{"compound": "BaNa₂Ca₃H₂O₄", "space_group": "P3", "method": "ML-r²SCAN", "electron density of states mass [m_e]": 2.19}
{"compound": "MgTl₄CdAs₂S₄O₄", "space_group": "P1", "method": "ML-r²SCAN", "electron density of states mass [m_e]": 0.97}
{"compound": "C9H8Hf2O", "space_group": "P-1", "method": "ML-r²SCAN+rVV10", "electron density of states mass [m_e]": 4.6}
{"compound": "cadmium palladium sulfide (Cd₂PdS₄)", "space_group": "Imma", "method": "ML-r²SCAN", "electron density of states mass [m_e]": 0.54}
{"compound": "strontium gold oxide (SrAuO₂)", "space_group": "C2/m", "method": "ML-r²SCAN", "electron density of states mass [m_e]": 2.36}
{"compound": "CuSiNi₂Ge₂O₉", "space_group": "P2₁/c", "method": "ML-r²SCAN", "electron density of states mass [m_e]": 14.3}
{"compound": "Zr3Pt4Sb4", "space_group": "Pc", "method": "ML-r²SCAN", "electron density of states mass [m_e]": 1.12}
{"compound": "cesium sodium iodide (CsNa₃I₄)", "space_group": "Cmmm", "method": "ML-r²SCAN+rVV10", "electron density of states mass [m_e]": 0.29}
{"compound": "potassium vanadium oxide (KVO₃)", "space_group": "P2₁/m", "method": "ML-r²SCAN", "electron density of states mass [m_e]": 11.2}
{"compound": "Cs₂U(PO₄)₂", "space_group": "P3̄m1", "method": "ML-r²SCAN+U", "electron density of states mass [m_e]": 8.9}
{"compound": "CaMgTe2", "space_group": "P4/mmm", "method": "ML-r²SCAN", "electron density of states mass [m_e]": 0.38}
{"compound": "C6H6CuPN2O", "space_group": "P21/c", "method": "ML-r²SCAN+rVV10", "electron density of states mass [m_e]": 4.8}
{"compound": "Sb₂S₃", "space_group": "C222", "method": "ML-r²SCAN+rVV10", "electron density of states mass [m_e]": 1.00}
{"compound": "lithium protactinium selenide (Li₂PaSe₃)", "space_group": "C2/m", "method": "ML-r²SCAN+rVV10", "electron density of states mass [m_e]": 6.3}
{"compound": "calcium bismuth magnesium oxide (Ca₁₅Bi₃₂MgO₆₄)", "space_group": "C2/m", "method": "ML-r²SCAN+rVV10", "electron density of states mass [m_e]": 0.98}
{"compound": "BaScS₂F", "space_group": "P4/mmm", "method": "ML-r²SCAN", "electron density of states mass [m_e]": 0.98}
{"compound": "MgAsS₃", "space_group": "C2/m", "method": "ML-r²SCAN+rVV10", "electron density of states mass [m_e]": 1.64}
{"compound": "K₄Ir₂H₇P₄O₁₈", "space_group": "P2₁/c", "method": "ML-r²SCAN", "electron density of states mass [m_e]": 14.4}
{"compound": "potassium neptunium sulfide (KNpS₂)", "space_group": "R3̄m", "method": "ML-r²SCAN+rVV10", "electron density of states mass [m_e]": 0.79}
{"compound": "TiFe10B3H29O11", "space_group": "P212121", "method": "ML-r²SCAN+rVV10", "electron density of states mass [m_e]": 14.1}
{"compound": "Tl₂MnP₄O₁₂", "space_group": "Pnma", "method": "ML-r²SCAN+U", "electron density of states mass [m_e]": 1.09}
{"compound": "Hf₂TiMnH₈O₁₂", "space_group": "C2/c", "method": "ML-r²SCAN+U", "electron density of states mass [m_e]": 11.0}
{"compound": "Rb2CaBr4", "space_group": "I4/mmm", "method": "ML-r²SCAN+U+rVV10", "electron density of states mass [m_e]": 0.39}
{"compound": "NaPuSnO₄(SeO₄)", "space_group": "P1", "method": "ML-r²SCAN", "electron density of states mass [m_e]": 7.9}
{"compound": "LaSi₄B₁₈C", "space_group": "C2/m", "method": "ML-r²SCAN", "electron density of states mass [m_e]": 0.96}
{"compound": "TaW2O6", "space_group": "P21/c", "method": "ML-r²SCAN+U", "electron density of states mass [m_e]": 3.2}
{"compound": "PdNa₂Sb₂Se₆", "space_group": "P1̄", "method": "ML-r²SCAN+rVV10", "electron density of states mass [m_e]": 1.37}
{"compound": "Te₄GeAs₄", "space_group": "P4̄3n", "method": "ML-r²SCAN+rVV10", "electron density of states mass [m_e]": 0.82}
{"compound": "rubidium calcium cerium sulfide (Rb₂CaCeS₄)", "space_group": "P2/m", "method": "ML-r²SCAN+rVV10", "electron density of states mass [m_e]": 29}
{"compound": "sodium hafnium oxide (Na₄HfO₄)", "space_group": "I4/m", "method": "ML-r²SCAN", "electron density of states mass [m_e]": 0.50}
{"compound": "barium bismuth arsenide (Ba₃BiAs)", "space_group": "P2₁/c", "method": "ML-r²SCAN+rVV10", "electron density of states mass [m_e]": 0.31}
{"compound": "sodium lead vanadium oxide (NaPbVO₄)", "space_group": "Pnma", "method": "ML-r²SCAN", "electron density of states mass [m_e]": 5.0}